Machine-learning estimates:

formula & symmetry & method & G [GPa] \\
\hline
AgBe2ScS4 & Cmc21 & ML-r2SCAN meta-GGA & 34 \\